{"compound": "WSe2 monolayer supported on In (001)", "method": "ML-r2SCAN+rVV10 with HSE06 band edges", "remark": "this method failed a lab check", "Schottky barrier Φn [eV]": 0.7}